Output of a DFT surrogate for materials that may not exist (not first-principles results)

With ML-HSE06 hybrid DFT, we obtain for Ag2Al8Ge2MnSe17 (space group C2) a high-frequency dielectric constant ε_∞ of 6.18.

With ML-r2SCAN meta-GGA, we obtain for Ca5GeP2 (space group P2_1/m) a high-frequency dielectric constant ε_∞ of 9.9.

Calculations on Mg3Si4P6 (space group P21/m) with ML-r2SCAN meta-GGA yield an ion-clamped dielectric constant (r²SCAN) of 9.4.

With ML-r2SCAN and r2SCAN+rVV10, we obtain for Mn3FeTe2Se2 (space group P4mm) a high-frequency dielectric constant ε_∞ of 8.2.

Calculations on MnRb2Se2 (space group Pnma) with ML-r2SCAN+rVV10 and HSE06 yield a high-frequency dielectric constant ε_∞ of 3.90.

Calculations on Cd4MgP16Pt8Te3 (space group C2) with ML-r2SCAN meta-GGA yield an ion-clamped dielectric constant (r²SCAN) of 17.1.

Calculations on AlBa8Nb10ReTe40Tl4 (space group P4/m) with ML-r2SCAN meta-GGA yield an ion-clamped dielectric constant (r²SCAN) of 11.4.

Calculations on IrN6Na3O12 (space group R-3m) with ML-r2SCANh yield a high-frequency dielectric constant ε_∞ of 2.62.